Estimates, from a fitted model

Columns: ML-estimated fundamental gap [eV]; ML-estimated thermal conductivity [W/(m K)]; ML-estimated enthalpy of formation from the elements [eV/atom]
Fddd K2VLiS4: 2.21, 1.43, -1.27
SnKAsS₄: 2.11, 0.98, -0.65
Sn₂AgBa₃O₆: 2.50, 1.14, -2.22
AgNdSb₂Se₂O₄: 1.63, 1.13, -1.57
Li₀.₉Na₀.₁SrAlF₆: 11.47, 2.53, -3.89
AlBr₂KO₃Zn₂: 5.81, 2.05, -2.14
EuH₃: 1.99, 4.91, -0.55
Eu3Sb4Rh6Se18: 0.55, 1.23, -0.75
ZnCu₀.₉₅Ag₁.₀₅SnS₄: 1.57, 1.63, -0.54
Rh₂Bi₄Se₅S₈: 0.72, 2.15, -0.38
Sb2S2.91Se0.09: 1.64, 1.03, -0.28
Fe₂Al₃Yb₃O₁₂: 2.88, 5.1, -3.13
CuCN₁.₇O₀.₃: 2.81, 2.57, 0.20
KNd₀.₉La₀.₁Te₄: 0.90, 0.96, -1.08
MgBaN₂O₇ (P2₁/c, monoclinic): 4.45, 1.63, -1.49
Ca2MnTaO6: 1.54, 2.30, -3.04
Cd₃AsP: 0.22, 1.81, -0.20
Ga₁.₇₅Au₀.₂₅O₃: 3.32, 5.5, -1.96
Mg3Sb1.42Bi0.58: 0.34, 1.28, -0.45
CdGeN₂: 2.24, 21.0, -0.13
EuCsGeO₄: 3.37, 2.95, -2.60
GeSeO (P2₁/c, monoclinic): 2.95, 4.21, -1.05
AlS: 2.64, 11.6, -1.22
OsEuBa₂O₆: 1.36, 2.56, -2.65